ML estimates for real and hypothetical materials (not calculations).

Calculations on SiC2N4 (100)/hafnium disulfide (0001) with ML-r²SCAN+rVV10 with HSE06 band edges yield a ΔEv (SiC2N4 relative to HfS2) of -1.0 eV.
Calculations on yttrium chromite (100)/copper indium diselenide (110) with ML-r²SCAN+rVV10 with HSE06 band edges yield a ΔEv (YCrO3 relative to CuInSe2) of -1.7 eV.
With ML-r²SCAN+rVV10 with HSE06 band edges, we obtain for RbHoS2 (10-14)/Mg2PN3 (100) (remark: 4f levels left out) a ΔEv (RbHoS2 relative to Mg2PN3) of -0.4 eV.
With ML-r²SCAN+rVV10 with HSE06 band edges, we obtain for lithium iodide (100)/copper zinc germanium selenide (101) a ΔEv (LiI relative to Cu2ZnGeSe4) of -1.2 eV.
Calculations on cubic germanium telluride (100)/titanium cobalt antimonide (110) with ML-r²SCAN+rVV10 with HSE06 band edges yield a ΔEv (GeTe relative to TiCoSb) of 0.7 eV.
Calculations on beryllium sulfide (100)/gallium fluoride (10-14) with ML-r²SCAN+rVV10 with HSE06 band edges yield a ΔEv (BeS relative to GaF3) of 4.7 eV.
With ML-r²SCAN+rVV10 with HSE06 band edges, we obtain for Fd-3m MgAl2O4(100) on Pnma CaSnO3(010) a ΔEv (MgAl2O4 relative to CaSnO3) of -0.4 eV.
With ML-r²SCAN+rVV10 with HSE06 band edges, we obtain for Fm-3m SrO(100) on F-43m ZnSe(100) a ΔEv (SrO relative to ZnSe) of -1.4 eV.
With ML-r²SCAN+rVV10 with HSE06 band edges, we obtain for MgAl2C2 (0001)/phosphorus (010) a ΔEv (MgAl2C2 relative to P) of -0.1 eV.
With ML-r²SCAN+rVV10 with HSE06 band edges, we obtain for Pmn21 Ag3PSe4(010) on Pm-3m SrTiO3(110) a ΔEv (Ag3PSe4 relative to SrTiO3) of 1.7 eV.
With ML-r²SCAN+rVV10 with HSE06 band edges, we obtain for P21/m PbTi3O7(001) on Pm-3m RbMnF3(100) a ΔEv (PbTi3O7 relative to RbMnF3) of 0.2 eV.
With ML-r²SCAN+rVV10 with HSE06 band edges, we obtain for copper(I) bromide (110)/aluminum phosphide (110) a ΔEv (CuBr relative to AlP) of 0.2 eV.
Calculations on P41212 TeO2(100) on F-43m SiC(110) with ML-r²SCAN+rVV10 with HSE06 band edges yield a ΔEv (TeO2 relative to SiC) of -0.9 eV.
With ML-r²SCAN+rVV10 with HSE06 band edges, we obtain for P21 HfZrO4(001) [ferroelectric hafnia (100)] on F-43m YNiSb(100), fit 3 a ΔEv (HfZrO4 relative to YNiSb) of -4.5 eV.
With ML-r²SCAN+rVV10 with HSE06 band edges, we obtain for sodium fluoride (100)/Ba2ZnN2 (110) a ΔEv (NaF relative to Ba2ZnN2) of -5.5 eV.
Calculations on Ia-3 Sc2O3(100) on Fm-3m BaF2(111) with ML-r²SCAN+rVV10 with HSE06 band edges yield a ΔEv (Sc2O3 relative to BaF2) of 2.7 eV.
Calculations on Fm-3m MgS(100) on F-43m BeTe(110) with ML-r²SCAN+rVV10 with HSE06 band edges yield a ΔEv (MgS relative to BeTe) of -1.3 eV.
Calculations on F-43m AlP(110) on R-3m Sb2Te3(0001) with ML-r²SCAN+rVV10 with HSE06 band edges yield a ΔEv (AlP relative to Sb2Te3) of -0.9 eV.
Calculations on P-43m Cu3VSe4(110) on Fd-3m Si(111), fit 3 with ML-r²SCAN+rVV10 with HSE06 band edges yield a ΔEv (Cu3VSe4 relative to Si) of -0.5 eV.
Calculations on KNdS2 (10-14)/gallium fluoride (11-20) with ML-r²SCAN+rVV10 with HSE06 band edges (remark: 4f levels left out) yield a ΔEv (KNdS2 relative to GaF3) of 5.4 eV.
With ML-r²SCAN+rVV10 with HSE06 band edges, we obtain for dysprosium oxytelluride (102)/lead iodide (0001) [4H polytype] (remark: 4f levels left out) a ΔEv (Dy2O2Te relative to PbI2) of 2.5 eV.
Calculations on cubic hafnium oxide (110)/tin dioxide (100), lattice match 3 with ML-r²SCAN+rVV10 with HSE06 band edges yield a ΔEv (HfO2 relative to SnO2) of 0.6 eV.
With ML-r²SCAN+rVV10 with HSE06 band edges, we obtain for F-43m GaP(110) on F-43m CdS(110) a ΔEv (GaP relative to CdS) of 1.0 eV.
With ML-r²SCAN+rVV10 with HSE06 band edges, we obtain for MgO2H2 (0001)/hexagonal magnesium selenide (10-10) a ΔEv (MgO2H2 relative to MgSe) of 0.0 eV.
Calculations on tungsten diselenide (0001)/magnesium bismuthate (100) with ML-r²SCAN+rVV10 with HSE06 band edges yield a ΔEv (WSe2 relative to Bi2MgO6) of 1.6 eV.
Calculations on potassium chloride (110)/tetragonal barium titanate (100) with ML-r²SCAN+rVV10 with HSE06 band edges yield a ΔEv (KCl relative to BaTiO3) of -0.3 eV.
Calculations on P42/mnm TiO2(100) on I41/a BaMoO4(101), fit 2 with ML-r²SCAN+rVV10 with HSE06 band edges yield a ΔEv (TiO2 relative to BaMoO4) of -0.4 eV.
With ML-r²SCAN+rVV10 with HSE06 band edges, we obtain for yttrium oxyfluoride (01-12)/lithium iodide (100) a ΔEv (YOF relative to LiI) of -2.4 eV.
With ML-r²SCAN+rVV10 with HSE06 band edges, we obtain for Rb2HgO2 (001)/rubidium iodate (11-20), lattice match 2 a ΔEv (Rb2HgO2 relative to RbIO3) of 2.1 eV.
With ML-r²SCAN+rVV10 with HSE06 band edges, we obtain for Pnma SrTa2O6(001) on R-3m RbLaO2(10-14), fit 2 a ΔEv (SrTa2O6 relative to RbLaO2) of -1.1 eV.
With ML-r²SCAN+rVV10 with HSE06 band edges, we obtain for Pna21 ZnCl2(110) on Pna21 ZnGeN2(100) a ΔEv (ZnCl2 relative to ZnGeN2) of -1.6 eV.
Calculations on potassium bromate (11-20)/gallium arsenide (110) with ML-r²SCAN+rVV10 with HSE06 band edges yield a ΔEv (KBrO3 relative to GaAs) of -3.4 eV.